Surrogate-model predictions

surrogate HSE06 gives Ba on Zr's site next to Cd on Zr's site in monoclinic ZrO2 a defect-pair binding energy for Ba_Zr(0) + Cd_Zr(0) → Ba_Zr–Cd_Zr(0) of 1.24 eV.
ML-HSE06 gives an Al_Ti substitution paired with arsenic at an oxygen site in anatase (TiO2) a binding energy with the Fermi level at mid-gap of 1.53 eV.
ML-predicted HSE06 predicts that Lu on Hf's site next to Sn on Hf's site in monoclinic HfO2 has a binding energy (positive if they attract) (between neutral defects) of 0.15 eV.
ML-predicted HSE06 predicts that the Cl_i defect adjacent to substitutional Be on the Ga site in wurtzite GaN has an energy lowering upon pairing, Be_Ga(-1) + Cl_i(+1) → Be_Ga–Cl_i(0) of 1.74 eV.
ML-predicted HSE06 predicts that Mg on the In sublattice next to La on the Zn sublattice in crystalline InGaZnO4, with Ga and Zn ordered in rows has a binding energy of the neutral pair of 2.96 eV.
ML-estimated HSE06 predicts that a complex of Sr occupying one Si site and an interstitial C atom at nearest-neighbour separation in 4H-SiC has a binding energy (positive if they attract) (Sr_Si(-1) + C_i(+1) → Sr_Si–C_i(0)) of 2.66 eV.
ML-estimated HSE06 gives Pd substituting for Si directly beside the B_Si substitutional defect in diamond cubic Si a E_B (neutral) of 0.8 eV.
ML-HSE06 predicts that the nearest-neighbour pair of an empty O lattice site and the Mo_Ga substitutional defect in β-Ga2O3 has a defect-pair binding energy for Mo_Ga(+2) + v_O(+2) → Mo_Ga–v_O(+4) of -1.22 eV.
ML-HSE06 predicts that the Co_i defect in the first coordination shell of the As_O substitutional defect in θ-Al2O3 in C2/m has an association energy for As_O(-1) + Co_i(-1) → As_O–Co_i(-2) of 0.5 eV.
estimated HSE06 gives a complex of Al on the In sublattice and one Te atom in place of a host O atom at nearest-neighbour separation in bixbyite In2O3 in Ia-3 a reaction energy gain for Al_In(0) + Te_O(+4) → Al_In–Te_O(+4) of 1.32 eV.
surrogate HSE06 predicts that an interstitial O atom next to the F interstitial in zinc-blende SiGe in F-43m (an ordered alloy) has a binding energy evaluated at the conduction band's bottom of 0.48 eV.
ML-estimated HSE06 gives an interstitial Cr atom in the first coordination shell of Cl at a site normally held by O in hexagonal La2O3 in P-3m1 a binding energy for Cl_O(0) + Cr_i(-1) → Cl_O–Cr_i(-1) of 0.64 eV.
estimated HSE06 gives the F_C-O_C complex in diamond a defect-pair binding energy for F_C(-1) + O_C(-1) → F_C–O_C(-2) of 4.51 eV.
surrogate HSE06 gives the As_N substitutional defect directly beside one Al atom in place of a host Si atom in β-Si3N4 an energy lowering upon pairing, Al_Si(0) + As_N(+1) → Al_Si–As_N(+1) of 1.59 eV.
ML-HSE06 predicts that In on the Ge sublattice immediately neighbouring one Hf atom in place of a host Ge atom in α-quartz GeO2 in P3121 has a pair binding energy (Hf_Ge(0) + In_Ge(+1) → Hf_Ge–In_Ge(+1)) of 0.42 eV.
ML-estimated HSE06 gives the first-neighbour pair formed by substitutional Be on the Ga site and one C atom in place of a host P atom in zinc-blende GaP in F-43m a binding energy with pair and constituents neutral of -0.41 eV.
ML-HSE06 predicts that a vacant Te site in the first coordination shell of the Ti-on-Zn substitution in zinc-blende ZnTe has a binding energy for Ti_Zn(-1) + v_Te(0) → Ti_Zn–v_Te(-1) of 0.6 eV.
ML-predicted HSE06 predicts that As substituting for Te paired with Zn at a Cd site in zinc-blende CdTe in F-43m has an equilibrium binding energy at mid-gap of 0.05 eV.
ML-estimated HSE06 predicts that Nb substituting for Si beside a Cd atom occupying a Si site in alpha-quartz SiO2 has a complex binding energy with E_F at the conduction band's bottom of -1.14 eV.
ML-HSE06 gives a nearest-neighbor pair of Si at a Ga site and Al at a Ga site in zinc-blende GaSb in F-43m a reaction energy gain for Al_Ga(0) + Si_Ga(+1) → Al_Ga–Si_Ga(+1) of 0 eV.
ML-estimated HSE06 predicts that Zr on W's site next to interstitial K in 2H-WS2 in P63/mmc has a binding energy of the neutral pair of 1.92 eV.
ML-estimated HSE06 gives a complex of F at an O site and substitutional Te on the O sublattice in HfSiO4 in I41/amd an association energy for F_O(+1) + Te_O(0) → F_O–Te_O(+1) of 0.53 eV.
ML-HSE06 predicts that Lu on the Ga sublattice next to substitutional S on the As site in zinc-blende GaAs has a binding energy in the neutral charge state of 0.3 eV.
ML-HSE06 gives carbon at a silicon site paired with a vacant oxygen site in zircon, ZrSiO4 a binding energy (Fermi level at mid-gap) of 2.15 eV.
ML-HSE06 gives the P_Se substitutional defect as a nearest neighbour of a single Ge atom replacing W in bulk 2H-WSe2 a fixed-charge binding energy for Ge_W(0) + P_Se(-1) → Ge_W–P_Se(-1) of 0.09 eV.
ML-HSE06 gives F on the P site next to Hf substituting for In in zinc-blende InP in F-43m a binding energy (positive if they attract) (F_P(0) + Hf_In(+1) + 2 e⁻ → F_P–Hf_In(-1)) of 0.58 eV.
ML-predicted HSE06 predicts that a single Cu atom replacing B adjacent to a vacancy on the N sublattice in cubic BN has a defect-pair binding energy for Cu_B(0) + v_N(+2) → Cu_B–v_N(+2) of 3.93 eV.
ML-HSE06 predicts that Cu at an interstitial site next to N at a site normally held by O in MgO in Fm-3m has a charge-conserving binding energy for N_O(-1) + Cu_i(-1) → N_O–Cu_i(-2) of 0.22 eV.
estimated HSE06 gives an Y_Sn substitution beside Al replacing a Sn atom in rutile SnO2 in P42/mnm a binding energy of the neutral pair of 0.95 eV.
ML-HSE06 predicts that Nb in place of one Zn atom paired with a vacant S site in zinc-blende ZnS has an equilibrium binding energy at mid-gap of 0.48 eV.
ML-predicted HSE06 predicts that the Li interstitial directly beside the Zn_Ge substitutional defect in germanium has a binding energy when E_F lies at the conduction band's bottom of 0.71 eV.
ML-predicted HSE06 predicts that the C-on-Sn substitution and interstitial Sn on neighbouring sites in litharge-type SnO has a fixed-charge binding energy for C_Sn(0) + Sn_i(0) → C_Sn–Sn_i(0) of 1.77 eV.